These calculated values have been blurred a little, so none is exact

| Crystal | Symmetry | Case | Theory | Remark | Result |
|---|---|---|---|---|---|
| Si | - | Sn in interstitial configuration carrying total charge 0, diamond-cubic | approximate HSE06 | In r2SCAN a form with the displaced host atom further from the guest, or the host further rearranged, lies up to 0.1 eV below the lowest compact form | migration barrier (in all three dimensions) 0.5 eV |
| HfSiO4 | I41/amd | interstitial indium diffusion, zircon-type, charge +1 | approximate r2SCAN | - | migration barrier (along [0 0 1]) 0.35 eV |
| ZnTe | F-43m | interstitial Ge diffusion, zinc-blende, charge 0 | approximate HSE06 | The lowest form's or the saddle's largest moves, in the smaller cell and then in HSE06, add up to over 0.8 Å, so HSE06's value is less sure | migration barrier (in all three dimensions) 0.21 eV |
| YF3 | - | 0 state of Pd on interstitial sites, orthorhombic | approximate r2SCAN | - | migration enthalpy (along [0 1 0]) 0.52 eV |
| BN | P63/mmc | interstitial Sb atom in the -1 charge state, hexagonal | approximate HSE06 | The lowest form's or the saddle's largest moves, in the smaller cell and then in HSE06, add up to over 0.8 Å, so HSE06's value is less sure | migration barrier (within the (0 0 1) plane) 0.2 eV |
| ZrSiO4 | I41/amd | interstitial Co diffusion, zircon-type, charge +1, unpaired electrons: 2 | approximate r2SCAN | By the program's test, r2SCAN's top is a crossing of two electronic states, and not a smooth saddle | migration barrier (along [0 0 1]) 0.82 eV |
| TiO2 | I41/amd | N hopping via vacancies, anatase, on O's site, paired with a vacancy of O, charge +1 | approximate r2SCAN | The lowest form's or the saddle's largest moves, in the smaller cell and then in HSE06, add up to over 0.8 Å, so HSE06's value is less sure | long-range migration barrier (along [0 1 0]) 1.54 eV |
| HfO2 | Pca21 | vacancy-mediated Sn diffusion, polar orthorhombic, on Hf's site, paired with a vacancy of Hf, charge -4 | approximate r2SCAN | The r2SCAN search in the smaller supercell gave a path whose top lies 0.5 eV above this path's highest saddle in that same cell; The r2SCAN search in 96 sites also met a path whose top is at only about 2.2 eV | diffusion barrier (along [0 0 1]) 2.33 eV |
| SiGe | F-43m | 0 state of W_int, ordered zinc-blende | approximate HSE06 | At the highest saddle the closed shell isn't the lowest electronic state; If the spin changes on the way, to 2 unpaired electrons, the barrier in r2SCAN could be as low as 2.16 eV; If the spin changes on the way, to 2 unpaired electrons, the barrier in HSE06 could be as low as 2.18 eV; If the spin changes on the way, to 4 unpaired electrons, the barrier in r2SCAN in the smaller cell could be as low as 2.20 eV | migration energy (in all three dimensions) 2.68 eV |